These calculated values have been blurred a little, so none is exact.

Approximate r²SCAN puts the solute-vacancy binding energy (positive when binding is favorable) for migration of the W_Nb–V_Nb pair in niobium (Im-3m, #229, bcc) at 0.14 eV.
Applied to migration of the Sn_Pt–V_Pt pair in platinum (Fm-3m, #225, fcc), approximate r²SCAN gives the solute-vacancy binding energy (positive when binding is favorable) as about 0.13 eV.
For the solute-vacancy binding energy (positive when binding is favorable) of migration of the Si_Ru–V_Ru pair in ruthenium (P6_3/mmc, #194, hcp), approximate r²SCAN yields about 0.4 eV.
Within approximate r²SCAN, the solute-vacancy binding energy (positive when binding is favorable) for migration of the Si_Ru–V_Ru pair in ruthenium (P6_3/mmc, #194, hcp) comes to 0.36 eV.
Approximate r²SCAN | migration of the Ag_Ta–V_Ta pair in tantalum (Im-3m, #229, bcc) | solute-vacancy binding energy (positive when binding is favorable) | 0.26 eV
We consider Ru migration by the vacancy mechanism in Pt (Fm-3m, fcc, on Pt's site, paired with a vacancy of Pt) (remark: The final single points moved r2SCAN's barrier by -0.27 eV, so it depends on the k-points, or on which electronic state a run finds), for which the approximate r²SCAN solute-vacancy binding energy (positive when binding is favorable) is about 0.14 eV.
The approximate r²SCAN prediction for the solute-vacancy binding energy (positive when binding is favorable) of migration of the Mg_Pt–V_Pt pair in platinum (Fm-3m, #225, fcc) is -0.04 eV.
The short answer is that the approximate r²SCAN solute-vacancy binding energy (positive when binding is favorable) for Mn migration by the vacancy mechanism in Ti (P63/mmc, hcp, on Ti's site, paired with a vacancy of Ti) is 0.09 eV.
When migration of the Mn_Ir–V_Ir pair in iridium (Fm-3m, #225, fcc) is treated with approximate r²SCAN, the solute-vacancy binding energy (positive when binding is favorable) is -0.1 eV.
Going by approximate r²SCAN, the solute-vacancy binding energy (positive when binding is favorable) for migration of the Re_Au–V_Au pair in gold (Fm-3m, #225, fcc) should be about 0.04 eV.
For migration of the Al_Mo–V_Mo pair in molybdenum (Im-3m, #229, bcc), the approximate r²SCAN solute-vacancy binding energy (positive when binding is favorable) is about 0.13 eV.
Here the solute-vacancy binding energy (positive when binding is favorable) for migration of the Nb_Ti–V_Ti pair in titanium (P6_3/mmc, #194, hcp) is given by approximate r²SCAN as about 0.1 eV.
We consider migration of the Ru_Ta–V_Ta pair in tantalum (Im-3m, #229, bcc), for which the approximate r²SCAN solute-vacancy binding energy (positive when binding is favorable) is about 0.28 eV.
